Estimates for ideal, clean interfaces

Within ML-r2SCAN+rVV10, wurtzite CuI(112̄0) deposited on trigonal GeO₂(101̄1) is found to have a separation work of 0.35 J/m^2. Y(0001) on top of MoB₂(011̄2) (rhombohedral MoB₂ structure) was studied in ML-r2SCAN+rVV10 (remark: this method has passed no lab check, and failed one on pairs that react), where its ideal work of separation (W_sep) equals 3.59 J/m^2. Within ML-r2SCAN+rVV10, Cmcm TiSi2(010) on P-4m2 Ga2AsP(001) [zincblende (100)] (remark: this method failed a lab check: work of separation) is found to have a separation work of 1.98 J/m^2. Within ML-r2SCAN+rVV10, cubic ZnGa₂O₄(111) deposited on TiO₂(110) [P4₂/mnm] is found to have a separation work of 1.24 J/m^2. orthorhombic PtGe(101) deposited on TiO₂(110) [P4₂/mnm] was studied in ML-r2SCAN+rVV10 (remark: this method failed a lab check: work of separation), where its separation work equals 0.69 J/m^2. hexagonal PdTe(0001) deposited on Chevrel-phase Mo₃Te₄(011̄2) was studied in ML-r2SCAN+rVV10, where its separation work equals 1.06 J/m^2. Within ML-r2SCAN+rVV10, fcc Pt(100) deposited on cubic Pd₃Sn(110) is found to have a separation work of 3.7 J/m^2. Within ML-r2SCAN+rVV10, anti-PbCl2-type Cs₂S(101) deposited on tetragonal K₂PtCl₄(201) is found to have a separation work of 0.4 J/m^2. Within ML-r2SCAN+rVV10, WC-type MoP(101̄1) deposited on hexagonal BeO(101̄0) (remark: this method failed a lab check: work of separation) is found to have a separation work of 1.55 J/m^2. Within ML-r2SCAN+rVV10, bcc Li(100) deposited on SiO₂(001) [I4̄2d] (remark: this method failed a lab check: work of separation) is found to have a separation work of 3.18 J/m^2. fcc Rh(100) deposited on marcasite-type CuSe₂(101) was studied in ML-r2SCAN+rVV10, where its separation work equals 3.34 J/m^2. Within ML-r2SCAN+rVV10, cubic Rb₂PbCl₆(110) deposited on rhombohedral Ba₃W₂O₉(011̄2) is found to have a separation work of 0.23 J/m^2. Within ML-r2SCAN+rVV10, hexagonal Tm(101̄1) deposited on trigonal CaZn₂As₂(0001) (remark: this method failed a lab check: work of separation) is found to have a separation work of 2.24 J/m^2. Within ML-r2SCAN+rVV10, cubic LaRh₂(111) deposited on orthorhombic KAs(001) (remark: this method failed a lab check: work of separation) is found to have a separation work of 1.15 J/m^2. Within ML-r2SCAN+rVV10, tetragonal TaAs(001) deposited on hexagonal NbN(101̄0) is found to have a separation work of 3.39 J/m^2. Within ML-r2SCAN+rVV10, tetragonal ZrH₂(101) deposited on hexagonal SrPd₅(112̄1) is found to have a separation work of 2.66 J/m^2. P63/mmc Zn(10-10) on P6222 NbSi2(10-11) was studied in ML-r2SCAN+rVV10, where its separation work equals 2.35 J/m^2. Within ML-r2SCAN+rVV10, Os(0001) on Sr-ended SrHfO3(010) (orthorhombic perovskite structure) (remark: this method failed a lab check: a work of adhesion's change between two substrates) is found to have an ideal work of separation (W_sep) of 0.93 J/m^2. tetragonal MoO₂(001) deposited on cubic CaTe(100) was studied in ML-r2SCAN+rVV10 (remark: this method failed a lab check: work of separation), where its separation work equals 0.79 J/m^2. Cd(0001) on top of PdSi(011) (MnP structure) was studied in ML-r2SCAN+rVV10 (remark: this method has passed no lab check, and failed one on pairs that react), where its ideal work of separation (W_sep) equals 1.58 J/m^2. Within ML-r2SCAN+rVV10, L12 ScRh₃(111) deposited on orthorhombic Ca₂SnO₄(010) (remark: this method failed a lab check: work of separation) is found to have a separation work of 2.55 J/m^2. Within ML-r2SCAN+rVV10, rhombohedral PdCoO₂(0001) deposited on CsCl-type TlCl(100) (remark: this method failed a lab check: work of separation) is found to have a separation work of 1.15 J/m^2. Within ML-r2SCAN+rVV10, C49 ZrSi₂(010) deposited on cubic Si(110) (remark: this method failed a lab check: work of separation) is found to have a separation work of 2.87 J/m^2. Within ML-r2SCAN+rVV10, cubic Nb₃Sn(100) deposited on rhombohedral RbNdO₂(0001) (remark: this method failed a lab check: work of separation) is found to have a separation work of 0.53 J/m^2.